These calculated values have been blurred a little, so none is exact.

With approximate r2SCAN+rVV10 with HSE06 band edges, the conduction offset (film less substrate) for P21/c As2Se3(010) on Pnma LaYO3(001) is -3.3 eV.
Property: work of separation; system: orthorhombic ScAlN2(110) [wurtzite (10-10)] grown on tetragonal calcium hydride iodide (001); approximate r2SCAN+rVV10 value: 0.75 J/m².
Within the approximate DFT-HSE06 approximation, the migration barrier (in all three dimensions) for Ge migration by the interstitial mechanism in AlAs (F-43m, zinc-blende, charge 0) takes the value 0.86 eV.
Turning to the Al host with Zr solute at T = 450 K, the approximate DFT-r2SCAN free energy of segregation to grain boundaries amounts to about -0.52 eV.
As for the Ga_Al-Ge_Al associate in alpha-aluminum(III) oxide (R-3c), the metastable transition level below conduction band (0/-1) with approximate DFT-HSE06 comes out at about 2.5 eV.
Note on diffusion of interstitial Ti in orthorhombic yttrium(III) fluoride (Pnma, net charge +4): upper bound on the migration barrier (in all three dimensions) with approximate DFT-r2SCAN is 1.3 eV.
Entry for the corundum-type alumina(0001)/gold(001) interface: approximate r2SCAN+rVV10 with HSE06 band edges electron barrier = about 5.63 eV.
